CsRbCl$_{2}$ in Pbam
functional: ML-r²SCAN+rVV10
ΔH$_{f}$: -2.29 eV per atom

LaLi$_{3}$Te$_{4}$ in Pm-3n
functional: ML-r²SCAN
ΔH$_{f}$: -1.13 eV per atom

Ba$_{7}$O$_{6}$ in I4/mmm
functional: ML-optB86b-vdW
ΔH$_{f}$: -2.47 eV per atom

LiCuO$_{2}$ in C2/m
functional: ML-r²SCAN
ΔH$_{f}$: -1.22 eV per atom

C$_{10}$H$_{12}$N$_{4}$O$_{5}$ in P-1
functional: ML-r²SCAN+rVV10
ΔH$_{f}$: -0.30 eV per atom

LaGeH$_{7}$ in P2$_{1}$/c
functional: ML-r²SCAN
ΔH$_{f}$: -0.25 eV per atom

MnNi$_{5}$Pt$_{2}$ in R32
functional: ML-r²SCAN
ΔH$_{f}$: -0.17 eV per atom

Mg$_{2}$CaH$_{6}$ in P-6m2
functional: ML-r²SCAN+rVV10
ΔH$_{f}$: -0.38 eV per atom